Estimates from a network trained on simulations (not calculations).

At the ML-r²SCAN level, CaMnSe2 (P-4m2, #115) shows a mean electron mass of 0.90 electron masses.

According to ML-r²SCAN+rVV10, K2TeCl4 (I4/mmm, #139) has a mean electron mass of 0.84 electron masses.

At the ML-r²SCAN level, Zn2SiS4 (Pnma, #62) shows a mean electron mass of 0.48 electron masses.

At the ML-r²SCAN level, ScNbO4 (Pnc2, #30) shows a mean electron mass of 2.62 electron masses.

According to ML-r²SCAN+rVV10, Bi2BaSe4 (Pc, #7) has a mean electron mass of 0.31 electron masses.

At the ML-r²SCAN level, KRb3Zn6Rh2S24 (P-1, #2) shows a mean electron mass of 4.2 electron masses.

According to ML-r²SCAN, Be4SiN4 (P63mc) has a mean electron mass of 0.50 electron masses.

According to ML-r²SCAN+rVV10, PdZrSe2 (P2_1/c, #14) has a mean electron mass of 0.91 electron masses.